Machine-learning estimates, not calculations

compound & functional & remark & work of separation [J/m²] \\
\hline
YPO$_4$(110) [I4$_1$/amd] covered by Sc$_2$C(0001) [P-3m1] & ML-estimated r2SCAN+rVV10 & this method failed a lab check: work of separation & 1.6 \\
I4/mmm Cs2HgO2(001) on Fm-3m HfO2(111) & ML-estimated r2SCAN+rVV10 & - & 0.3 \\
WC(11-20) [P-6m2] covered by Mo$_3$Ga(110) [Pm-3n] & ML-estimated r2SCAN+rVV10 & - & 5.2 \\
Ir(111) [Fm-3m] covered by Ni$_3$C(11-23) [R-3c] & ML-estimated r2SCAN+rVV10 & - & 4.8 \\
TaTe$_4$(100) [P4/mcc] covered by Ta$_2$Se(001) [P4/nmm] & ML-estimated r2SCAN+rVV10 & - & 0.4 \\
NbB$_2$(11-20) [P6/mmm] covered by NdPt$_2$(100) [Fd-3m] & ML-estimated r2SCAN+rVV10 & - & 3.5 \\
C(100) [Fd-3m] covered by Hf(10-10) [P6$_3$/mmc] & ML-estimated r2SCAN+rVV10 & this method failed a lab check: work of separation & 5.1 \\
MgTiO$_3$(01-12) [R-3] covered by HfO$_2$(100) [P4$_2$/nmc] & ML-estimated r2SCAN+rVV10 & - & 2.3 \\
P21/m ZrTe3(10-1) on R-3c LaCuO3(11-20) & ML-estimated r2SCAN+rVV10 & - & 1.5 \\
Im-3m Nb(110) on P4132 Nb3Al2C(100) & ML-estimated r2SCAN+rVV10 & - & 4.2 \\
Mg-terminated KMgF$_3$(001) (cubic perovskite structure)/Tl(0001) interface & ML-estimated r2SCAN+rVV10 & this method failed a lab check: a work of adhesion's change between two substrates & 0.3 \\
Fm-3m Rb2O(111) on Immm RbO(011) & ML-estimated r2SCAN+rVV10 & - & 0.2 \\
P63/mmc Ta2GaC(0001) on P21/c Sr2B2O5(100) & ML-estimated r2SCAN+rVV10 & this method failed a lab check: work of separation & 1.2 \\
Fm-3m Co2FeAl(100) on Pm-3m TaIr3(111) & ML-estimated r2SCAN+rVV10 & - & 4.7 \\
Sb$_2$Te(0001) [P-3m1] covered by ZrSi$_2$(021) [Cmcm] & ML-estimated r2SCAN+rVV10 & - & 0.9 \\
Fm-3m Cu(111) on Fm-3m TiC(100) & ML-estimated r2SCAN+rVV10 & - & 2.5 \\
Hf(0001) [P6$_3$/mmc] covered by K(110) [Im-3m] & ML-estimated r2SCAN+rVV10 & - & 0.9 \\
Fd-3m YNi2(100) on P63mc CdS(11-20) & ML-estimated r2SCAN+rVV10 & this method failed a lab check: work of separation & 2.5 \\
GaAs(110) [F-43m] covered by MgV$_2$O$_6$(001) [C2/m] & ML-estimated r2SCAN+rVV10 & - & 0.5 \\
N-terminated Ta$_2$N(11−21) (ε-Fe2N structure)/Fe(110) interface & ML-estimated r2SCAN+rVV10 & this method has passed no lab check, and failed one on pairs that react & 3.3 \\
CuRhO$_2$(10-14) [R-3m] covered by Pb$_3$O$_4$(110) [Pbam] & ML-estimated r2SCAN+rVV10 & - & 0.5 \\
YAlO$_3$(010) (orthorhombic perovskite structure)/Rh(001) interface & ML-estimated r2SCAN+rVV10 & this method failed a lab check: a work of adhesion's change between two substrates & 2.4 \\
NaRhO$_2$(0001) [R-3m] covered by BaPd(111) [Cmcm] & ML-estimated r2SCAN+rVV10 & this method failed a lab check: work of separation & 0.9 \\
P63/mmc Hf3Al3C5(0001) on P63/mmc Ti2AlN(10-10) & ML-estimated r2SCAN+rVV10 & - & 1.6 \\
AgLaOS(001) [P4/nmm] covered by WC(11-20) [P-6m2] & ML-estimated r2SCAN+rVV10 & this method failed a lab check: work of separation & 2.2 \\
Nb$_3$Ge(100) [Pm-3n] covered by HfGe$_2$(021) [Cmcm] & ML-estimated r2SCAN+rVV10 & - & 3.2 \\
YAg(100) [Pm-3m] covered by ZrTe$_3$(10-1) [P2$_1$/m] & ML-estimated r2SCAN+rVV10 & - & 2.8 \\
Cmcm YSi(010) on Pmn21 Cu3PSe4(010) & ML-estimated r2SCAN+rVV10 & this method failed a lab check: work of separation & 2.3 \\
PdCu$_3$(100) [Pm-3m] covered by Zr(0001) [P6$_3$/mmc] & ML-estimated r2SCAN+rVV10 & - & 4.1 \\
Pt$_3$Ge(211) [I4/mcm] covered by Rh(100) [Fm-3m] & ML-estimated r2SCAN+rVV10 & - & 4.1 \\
BaSe(100) [Fm-3m] covered by Na$_4$OI$_2$(001) [I4/mmm] & ML-estimated r2SCAN+rVV10 & - & 0.5 \\
MoB2 (01-12) (R-3m)/Rb2PtCl6 (111) (Fm-3m) stack & ML-estimated r2SCAN+rVV10 & this method failed a lab check: work of separation & 1.2 \\